Estimated by a model fitted to DFT

{"formula": "3C-SiC", "sg": "F-43m", "case": "Mg on C's site next to interstitial O", "xc": "ML-predicted HSE06", "remark": "shallow levels aren't counted", "trap level E_t − E_v (2+/1+) [eV]": 0.7}